Properties predicted by machine learning for known or invented materials

ML-r²SCAN+rVV10 run on hexagonal BN(0001)/CuInO2(11-20) stack (remark: this method failed a lab check) finished: work of separation = 0.44 J/m²
ML-DFT (r2SCAN) run on Y2ZnIn (Fm-3m) finished: mean linear thermal expansion at 300 K = 13.9 ppm/K
ML-r²SCAN+rVV10 run on Li2PdO2(011)/SrCO3(100) stack (remark: this method failed a lab check) finished: work of separation = 0.76 J/m²
ML-DFT (r2SCAN) run on magnesium arsenate (Mg3(AsO4)2) (P21/c) finished: predicted band gap = 4.36 eV
ML-r²SCAN+U+rVV10 run on Cr2MnPuCl8 (P2/m) finished: electron effective mass = 11.1 electron masses
ML-DFT (r2SCAN) run on ScLaSi3 (Cmmm) finished: plasma frequency = 2.96 eV
ML-r²SCAN with hybrid band edges run on 4H-SiC/amorphous Sr0.6Ti0.4O1.4 interface (remark: a learned potential made the glass; this method failed a lab check) finished: electron barrier = 0.06 eV
ML-HSE06 with spin–orbit coupling run on junction between InGaAs (25% In) and Al0.75Ga0.25As0.8125Sb0.1875, coherently strained to (001)-oriented InAs (remark: this method failed a lab check) finished: electron barrier from the first layer into the second = 0.79 eV